Surrogate-model predictions

| formula | theory | remark | work of separation [J/m²] |
|---|---|---|---|
| P42/mnm MoO2(001) on P213 PtAl(100) | estimated r²SCAN+rVV10 | - | 2.44 |
| rhombohedral Ni3Se2(10-11)/cubic FeNi3(111) | estimated r²SCAN+rVV10 | - | 2.45 |
| CuZn(110) on MgCO3(10−14) (calcite structure) | estimated r²SCAN+rVV10 | this method failed a lab check: a work of adhesion's change between two substrates | 0.46 |
| MgCu2-type YNi2(110)/body-centered cubic Li(100) | estimated r²SCAN+rVV10 | - | 1.9 |
| P63/mmc Dy(0001) on I41/amd LuVO4(100) | estimated r²SCAN+rVV10 | this method failed a lab check: work of separation | 2.35 |
| P6/mmm ScB2(10-11) on Pnnm NiSb2(010) | estimated r²SCAN+rVV10 | - | 1.55 |
| Al-terminated LiAlO2(101) covered by Na(110) | estimated r²SCAN+rVV10 | this method failed a lab check: a work of adhesion's change between two substrates | 1.12 |
| oP10-CrB4(101)/cubic Ar(100) | estimated r²SCAN+rVV10 | this method failed a lab check: work of separation | 0.26 |
| cubic NaBr(100)/cubic Ba2MgWO6(110) | estimated r²SCAN+rVV10 | - | 0.49 |
| B35 CoSn(20-21)/MgCu2-type YPt2(111) | estimated r²SCAN+rVV10 | - | 2.99 |
| cubic GaSb(110)/γ-Mg2GeO4(110) | estimated r²SCAN+rVV10 | - | 1.59 |
| cubic LaPb3(111)/cubic Ca(111) | estimated r²SCAN+rVV10 | - | 1.42 |